Compound & Space group & Case & Functional & Remark & Result \\
\hline
MoCr5Si2 & P-4m2 & - & ML-DFT (r2SCAN) & - & plasma frequency ω_p 4.29 eV \\
(H3O)La(H5O2)F5·2H2O & Pc & - & ML-r2SCAN+rVV10 & without LO-TO splitting & highest Γ-point phonon frequency 3683 cm-1 \\
CsAcBe3Te5 & I-42m & T = 300 K & ML-r2SCAN+rVV10 & - & κ_lat without phonon-isotope scattering 1.69 W m-1 K-1 \\
AsBrSr2 & Ama2 & - & ML-HSEsol & - & ε_∞ 5.11 \\
Pd(111) in contact with LiF(001) (rock salt structure) & - & - & ML-r2SCAN+rVV10 with HSE06 band edges & - & n-type Schottky barrier 6.60 eV \\
Sr8CrSn7O24 (121) surface & P-1 & - & ML-DFT (r2SCAN) & - & ionisation energy 5.60 eV \\
Sc4LaGa2 & R-3m & - & ML-DFT (r2SCAN) & - & plasma frequency ω_p 2.11 eV \\
Cs2BeSe2 (011) surface & Ibam & - & ML-r2SCAN+rVV10 & - & surface formation energy 0.26 J m⁻² \\
ScTaB3 & Cmcm & - & ML-DFT-PBEsol & - & room-temperature resistivity 10.5 μΩ·cm \\
amorphous Ti52Al31Hf17 oxide & - & - & ML-DFT (r2SCAN) & a learned potential made the glass & dielectric constant κ (static) 20.0 \\
Tl3GaO & P63/mmc & - & ML-DFT (r2SCAN) & - & shear modulus μ 9.7 GPa \\
amorphous Hf0.9Mg0.1O1.38N0.35 on 4H-SiC & - & - & ML-r2SCAN with hybrid band edges & a learned potential made the glass; this method failed a lab check & conduction band offset (Hf0.9Mg0.1O1.38N0.35 relative to 4H-SiC) 0.39 eV \\
sodalite-type Mg4P6N12S & - & point defect Tb_Mg, optimal growth conditions for forming the defect & ML-r2SCAN with HSE06 band edges & further charges may be stable & energy of defect formation with the Fermi level at the gap centre 1.02 eV \\
TaV2 on In2AsP(001) & - & - & ML-DFT (r2SCAN) & - & energy per unit interface area -0.18 J m⁻² \\
Mo(110) in contact with MgB-terminated MgB2(10−14) (aluminium diboride structure) & - & - & ML-r2SCAN+rVV10 & this method failed a lab check & W_sep 3.50 J m⁻² \\
tetragonal Zr5Te4(110)/SnSe(100) [Pnma] & - & - & ML-r2SCAN+rVV10 with HSE06 band edges & this method failed a lab check & n-type Schottky barrier 0.17 eV \\